ML-HSE06 + SOC predicts that an In$_{0.3125}$Al$_{0.6875}$As$_{0.3125}$Sb$_{0.6875}$/In$_{0.4375}$Ga$_{0.5625}$Sb heterostructure, pseudomorphic on Al$_{0.5}$Ga$_{0.5}$Sb(001) (remark: this method failed a lab check) has a hole barrier from the first layer into the second of -0.5 eV.
ML-DFT (r2SCAN) gives tetragonal Hf$_{3}$In$_{3}$Pt$_{12}$Rh$_{5}$S$_{15}$ (I4/mmm) a shear modulus of 53 GPa.
ML-r²SCAN, quasi-harmonic to first order predicts that cubic YNbO$_{4}$ (Ia$\bar{3}$d) has a mean linear thermal expansion at 300 K by r2SCAN of 6 10⁻⁶/K.
ML-DFT (r2SCAN) predicts that monoclinic Pt$_{14}$Te$_{25}$ (Cm) has a plasma frequency of 2.0 eV.
ML-DFT (r2SCAN) predicts that La$_{3}$Zr/amorphous Al$_{2}$O$_{3}$, with 2 O/nm² at the interface (remark: a learned potential made the glass; this method failed a lab check) has an effective work function of 3.3 eV.
ML-r²SCAN with HSE06 band edges gives a nitrogen-on-arsenic substitution in trigonal Mg$_{2}$ZnAs$_{2}$ (P3m1) (at the chemical potential limit most favorable to the defect) (remark: further charges may be stable) a formation energy with Fermi level in mid gap of 1.5 eV.
ML-r²SCAN+rVV10 gives monoclinic (H$_{3}$O)$_{2}$ZrF$_{6}$ (C2/c) (at 300 kelvin) an isotopically pure lattice thermal conductivity of 2.1 W/(m K).
ML-r²SCAN+rVV10 predicts that TiRu(110) on top of Ba$_{3}$W$_{2}$O$_{9}$(01$\bar{1}$2) (remark: this method failed a lab check) has a work of separation of 1.4 J/m².
ML-r²SCAN+rVV10 with HSE06 band edges predicts that the PbTe(110)/YCrO$_{3}$(001) heterojunction has a valence offset (film less substrate) of 1.7 eV.
ML-DFT-PBEsol gives the (0001) surface of Ti3CN2 (P-3m1) a surface energy of 3.4 J/m².
ML-hybrid DFT (HSE06) gives Gd3InO6 (R-3) an electronic permittivity of 3.8.
ML-DFT (r2SCAN) gives tetragonal Sr$_{2}$Ag$_{3}$Zn$_{4}$Sn (P$\bar{4}$m2) a plasma frequency of 4.6 eV.